Predictions of a model fitted to DFT for possibly hypothetical materials.

ML-r2SCAN run on Pb2Rb2Ge2O7 (P-3), (0001) surface finished: ionization energy = 4.6 eV
ML-r2SCAN run on ZrIrAl (Pnma) finished: formation energy = -1.0 eV/atom